Surrogate-model predictions

| formula | method | ideal work of separation [J m-2] |
|---|---|---|
| Rh(100) deposited on TaN(10-10) [P-6m2] | ML-estimated r²SCAN+rVV10 | 3.2 |
| AcOCl(001) deposited on SrH2(011) | ML-estimated r²SCAN+rVV10 | 0.4 |